Y<sub>2</sub>C(0001) [R-3m] grown on Cu<sub>3</sub>Sn(001) [Pmmn] by ML-r2SCAN+rVV10 => smallest cross-interface atomic separation 2.9 angstrom
TiAlN<sub>2</sub>(001) [P4/mmm] [rock salt (100)] grown on SrO(100) [Fm-3m] by ML-r2SCAN+rVV10 => smallest cross-interface atomic separation 1.9 angstrom
CuAl<sub>2</sub>(211) [I4/mcm] grown on MgB<sub>2</sub>(0001) [P6/mmm], lattice match 2 by ML-r2SCAN+rVV10 => smallest cross-interface atomic separation 2.1 angstrom
Fm-3m AgCl(110) on P2/c InNbO4(010), fit 2 by ML-r2SCAN+rVV10 => smallest cross-interface atomic separation 2.3 angstrom
Cs<sub>2</sub>PbCl<sub>6</sub>(110) [Fm-3m] grown on HfSiO<sub>4</sub>(100) [I4<sub>1</sub>/amd] by ML-r2SCAN+rVV10 => smallest cross-interface atomic separation 2.7 angstrom
InSb(110) [F-43m] grown on InAs(110) [F-43m] by ML-r2SCAN+rVV10 => smallest cross-interface atomic separation 2.6 angstrom
Ta<sub>3</sub>N<sub>5</sub>(001) [Cmcm] grown on SnO(001) [P4/nmm] by ML-r2SCAN+rVV10 => smallest cross-interface atomic separation 3.1 angstrom
HfC(100) [Fm-3m] grown on Ba<sub>2</sub>SnO<sub>4</sub>(001) [I4/mmm], lattice match 2 by ML-r2SCAN+rVV10 => smallest cross-interface atomic separation 2.2 angstrom
PtAl(100) [P2<sub>1</sub>3] grown on NiSi(001) [Pnma], lattice match 2 by ML-r2SCAN+rVV10 => smallest cross-interface atomic separation 2.3 angstrom
R-3m KPrO2(10-14) on P42/mnm RuO2(100) by ML-r2SCAN+rVV10 => smallest cross-interface atomic separation 2.2 angstrom
BaO<sub>2</sub>(110) [I4/mmm] grown on Y<sub>2</sub>C(0001) [R-3m] by ML-r2SCAN+rVV10 => smallest cross-interface atomic separation 2.1 angstrom
Pt(110) [Fm-3m] grown on BiOBr(001) [P4/nmm] by ML-r2SCAN+rVV10 => smallest cross-interface atomic separation 2.5 angstrom
Pna21 ZnSiN2(010) on Pm-3m BaZrO3(110) by ML-r2SCAN+rVV10 => smallest cross-interface atomic separation 1.7 angstrom
Cu(111) [Fm-3m] grown on SiO<sub>2</sub>(110) [I-42d] by ML-r2SCAN+rVV10 => smallest cross-interface atomic separation 1.9 angstrom
VN(100) [Fm-3m] grown on ZnGa<sub>2</sub>O<sub>4</sub>(110) [Fd-3m] by ML-r2SCAN+rVV10 => smallest cross-interface atomic separation 1.9 angstrom
Pt(111) [Fm-3m] grown on Y<sub>2</sub>SiO<sub>5</sub>(20-1) [C2/c] by ML-r2SCAN+rVV10 => smallest cross-interface atomic separation 2.1 angstrom
HoAs(100) [Fm-3m] grown on HgCdTe<sub>2</sub>(001) [P-4m2] [zincblende (100)] by ML-r2SCAN+rVV10 => smallest cross-interface atomic separation 2.8 angstrom
GdTaO<sub>4</sub>(11-1) [P2/c] grown on Mg<sub>3</sub>P<sub>2</sub>(110) [Ia-3] by ML-r2SCAN+rVV10 => smallest cross-interface atomic separation 1.9 angstrom
I4/mmm TaNi2(001) on Pm-3m CsPbF3(100) by ML-r2SCAN+rVV10 => smallest cross-interface atomic separation 1.9 angstrom
AuZn(100) [Pm-3m] grown on Ta<sub>2</sub>O<sub>5</sub>(100) [C2/c] by ML-r2SCAN+rVV10 => smallest cross-interface atomic separation 2.0 angstrom
Li(100) [Im-3m] grown on ZnSe(110) [F-43m] by ML-r2SCAN+rVV10 => smallest cross-interface atomic separation 2.4 angstrom
Fm-3m LiBr(100) on F-43m AlP(110), fit 2 by ML-r2SCAN+rVV10 => smallest cross-interface atomic separation 2.5 angstrom
Imm2 Cu2SnTe3(010) on P63/mmc WSe2(0001) by ML-r2SCAN+rVV10 => smallest cross-interface atomic separation 3.4 angstrom
Fd-3m C(100) on R-3c LaAlO3(01-12), fit 3 by ML-r2SCAN+rVV10 => smallest cross-interface atomic separation 1.4 angstrom
BiO<sub>2</sub>(100) [C2/c] grown on AlInP<sub>2</sub>(100) [P-4m2] [zincblende (110)] by ML-r2SCAN+rVV10 => smallest cross-interface atomic separation 1.7 angstrom
Mo<sub>3</sub>Si(110) [Pm-3n] grown on Ta<sub>2</sub>Ni(110) [I4/mcm] by ML-r2SCAN+rVV10 => smallest cross-interface atomic separation 2.5 angstrom
Al<sub>2</sub>O<sub>3</sub>(01-12) [R-3c] grown on Ge<sub>4</sub>As<sub>2</sub>Te<sub>7</sub>(0001) [R-3m] by ML-r2SCAN+rVV10 => smallest cross-interface atomic separation 3.0 angstrom
Fm-3m Ag(111) on Fm-3m MnO(100) by ML-r2SCAN+rVV10 => smallest cross-interface atomic separation 2.6 angstrom
InAs(110) [F-43m] grown on ZrAl<sub>3</sub>(001) [I4/mmm], lattice match 2 by ML-r2SCAN+rVV10 => smallest cross-interface atomic separation 2.6 angstrom
KNbO<sub>3</sub>(100) [Amm2] grown on GeTe(11-20) [R3m] by ML-r2SCAN+rVV10 => smallest cross-interface atomic separation 1.9 angstrom
Na(110) [Im-3m] grown on SiO<sub>2</sub>(100) [I-42d] by ML-r2SCAN+rVV10 => smallest cross-interface atomic separation 2.2 angstrom
Ru<sub>2</sub>B<sub>3</sub>(10-10) [P6<sub>3</sub>/mmc] grown on Hf<sub>2</sub>Si(001) [I4/mcm] by ML-r2SCAN+rVV10 => smallest cross-interface atomic separation 2.2 angstrom